ML-r²SCAN, quasi-harmonic to first order gives Rh₃Zn₂Si₂ in R3̄m, no. 166 a mean linear thermal expansion coefficient at 300 K from r2SCAN of 11.4 ppm/K.

ML-HSE06 + SOC predicts that CdSe/InAs on GaSb(001) (remark: this method failed a lab check) has a valence-band edge of CdSe above that of InAs of -0.78 eV.

ML-hybrid DFT (HSE06) predicts that CaPtF6 in R3 has an electronic contribution to the dielectric constant of 2.25.

ML-r²SCAN+rVV10 gives In₂O₃-Al₂O₃-ZrO₂ glass (42.5 mol% Al₂O₃ and 11.3 mol% ZrO₂, balance In₂O₃) (remark: a learned potential made the glass) a density of 5.27 g/cc.